Provenance: each value below was estimated by a machine-learned model emulating the named method, and none was calculated or measured. Some random noise has been added.

Turning to SrTiO3 (I4/mcm) containing Zn substituting for Ti and the Mn_Sr substitutional defect as nearest neighbours, the surrogate HSE06 pair binding energy (neutral charge states, negative if unbound) amounts to 3.29 eV.
With surrogate HSE06, the pairwise binding energy for substitutional S on the N site adjacent to substitutional Cu on the B site in BN (P63/mmc) (remark: all defects neutral) is 5.6 eV.
Within surrogate HSE06, the neutral-pair binding energy (positive when the pair is more stable than its separate neutral parts) for an extra vanadium atom between lattice sites immediately neighbouring the Bi-on-Ti substitution in tetragonal SrTiO3 comes to 1.53 eV.
Turning to the nearest-neighbour configuration of substitutional N on the O site and substitutional vanadium on the In site in bixbyite In2O3 (remark: all defects neutral), the surrogate HSE06 defect-defect binding energy amounts to 3.0 eV.
Our surrogate HSE06 estimate of the neutral-pair binding energy for the nearest-neighbour pair of interstitial Pd and F at a site normally held by P in GaP is 2.1 eV.
The table lists the surrogate HSE06 neutral-state binding energy for a pair of adjacent defects in monolayer MoTe2 comprising substitutional Sb on the Mo site and one Ru atom adsorbed on the sheet as 3.0 eV.
Based on surrogate HSE06, the binding energy (energy released when two neutral defects form a neutral pair) for GeO2 (P3121) containing Au at an interstitial site and the C_i defect as nearest neighbours is estimated at 1.31 eV.
The table lists the surrogate HSE06 binding energy (neutral pair relative to its separate neutral parts, positive if bound) for AlN (P63mc) containing the H_N substitutional defect and the Ag-on-Al substitution as nearest neighbours as about 3.33 eV.
In the surrogate HSE06 description of an interstitial S atom as a nearest neighbour of a single H interstitial in tetragonal SrTiO3, the pair binding energy (neutral charge states, negative if unbound) is 2.5 eV.
For F on the Sb sublattice adjacent to B occupying one Ga site in GaSb (F-43m), the surrogate HSE06 defect-pair binding energy (all species neutral, positive for attraction) is 0.4 eV.
With exchange and correlation described by surrogate HSE06, the pairing energy (isolated neutral defects minus neutral pair, positive if bound) for one Te atom in place of a host S atom and the Sc-on-Mo substitution side by side in monolayer MoS2 is 0.5 eV.
Within the surrogate HSE06 approximation, the complex binding energy (sum of the two neutral formation energies minus that of the neutral pair) for an extra Cl atom on the monolayer as a nearest neighbour of an extra Cu atom on the monolayer in monolayer MoSe2 takes the value 3.0 eV.
